Ta–Zr–Bi–O glass (21.9 at.% Ta, 6.3 at.% Zr, 1.8 at.% Bi and 70 at.% O) was studied in ML-DFT (r2SCAN) (remark: a learned potential made the glass), where its static relative permittivity εr equals 20.3.

Within ML-r2SCAN with HSE06 band edges, YNi3 on an AlN(0001) substrate (remark: this method failed a lab check) is found to have a Schottky barrier height for electrons of 2.93 eV.

Within ML-hybrid DFT (HSE06), a vanadium atom occupying a Zn lattice site in Cu6Zn3Sn3Se4S8 in Cm, #8 (remark: further charges may be stable) is found to have a (+1/0) donor level above the valence band of 0.64 eV.

Within ML-r2SCAN+rVV10, the Pb(100)/ML Sb2Te3 junction is found to have an unrelaxed work of adhesion of 0.40 J/m2.

AlTiNbO6 in C2, #5 was studied in ML-DFT (r2SCAN), where its E_f equals -3.14 eV per atom.

Hf5VSi4 in P4/m, #83 was studied in ML-DFT (r2SCAN), where its shear elastic modulus equals 112 GPa.

Within ML-DFT (r2SCAN), ThMoN3 in P1, #1 is found to have an effective mass of holes of 1.60 m₀.

Within ML-DFT (r2SCAN), the (01-11) facet of LuPtCdGa in P-3m1, #164 is found to have a specific surface energy of 1.21 J/m2.